Surrogate-model predictions for real and hypothetical materials

When Co2CuGe3 (#26) is calculated with ML-r²SCAN, the bare plasma frequency ωpl is 3.2 eV.
When NiAlAs (#216) is calculated with ML-r²SCAN, the bare plasma frequency ωpl is 3.7 eV.
We ran ML-r²SCAN on YIr4Pd4 (C2/m) and found that its bare plasma frequency ωpl is 3.8 eV.
When Nb3P4 (#71) is calculated with ML-r²SCAN, from the Fermi surface, the mean free-carrier plasma frequency ωpl is 4.2 eV.
When Ca6Np3Ag2SbSe3Br5 (#35) is calculated with ML-r²SCAN+rVV10, the bare plasma frequency ωpl is 1.2 eV.
When Sr12Ca4YAl3 (#49) is calculated with ML-r²SCAN, the bare plasma frequency ωpl is 1.3 eV.
We ran ML-r²SCAN on LaCu4GeP2 (#129) and found that its bare plasma frequency ωpl is 4.3 eV.
When CuZn3C2 (#156) is calculated with ML-r²SCAN, from the Fermi surface, the mean free-carrier plasma frequency ωpl is 5.8 eV.
When RhAs2 (P-1) is calculated with ML-r²SCAN, the bare plasma frequency ωpl is 1.2 eV.
We ran ML-r²SCAN on Sc2PtSi2 (#71) and found that its bare plasma frequency ωpl is 3.3 eV.
When Nd3MnBi5 (#193) is calculated with ML-r²SCAN+rVV10, the bare plasma frequency ωpl is 3.4 eV.
When ScHfIrPd (F-43m) is calculated with ML-r²SCAN, the bare plasma frequency ωpl is 5.6 eV.